crystal; space group; case; method; VBM depth below vacuum [eV]
Ba4Sb2O; P2/m; (001) surface, from the bulk band edges; ML-DFT-r2SCAN; 2.8
SrSc2S4 (strontium scandium sulfide); Pnma; (001) surface, from the bulk band edges; ML-DFT-HSE06; 6.2